Formula; Space group; Case; Functional; Result
Tm₅Ir₂ intermetallic; C2/c; (20-1) surface; ML-r2SCAN; surface energy σ 1.2 J m-2
ScAsSe2S2; P-1; -; ML-r2SCAN+rVV10; electron effective mass m* 0.8 m_e